crystal	symmetry	system	theory	remark	ionization potential [eV]
LiWSbO6	Pna21	(100) surface	ML-r2SCAN	-	7.92
ZnGaSbTe	Pmn2_1	(010) slab	ML-r²SCAN+rVV10	-	4.77
cesium thallium ruthenium fluoride (CsTlRuF6)	Imm2	(010) slab	ML-r²SCAN+D4	-	5.20
SrDy2O4	Fd-3m	(110) surface	ML-r²SCAN+rVV10	4f levels left out	3.92
ordered CuFeTe0.5Se1.5	C2	(130) slab	ML-r2SCAN	-	5.28
KSbTe2	Fd-3m	(310) slab	ML-r²SCAN+rVV10	-	4.33
Ca3Mg8V(SnO4)8	P-3	(02-21) surface	ML-r2SCAN	-	5.90
C7H5O2Cl	P-1	(111) surface	ML-r2SCAN	-	5.94
francium cesium tin phosphide (FrCsSn2P2)	P6_3mc	(11-20) slab	ML-r2SCAN	-	2.80
MgAl2SnN4	I-42m	(001) surface	ML-r2SCAN	-	4.57
magnesium bismuth oxide (MgBiO3)	P2_1/c	(012) slab	ML-r²SCAN+rVV10	-	5.78
niobium vanadium silver oxide (Nb3VAg2O11)	I-4c2	(110) slab	ML-r²SCAN+U+rVV10	-	6.92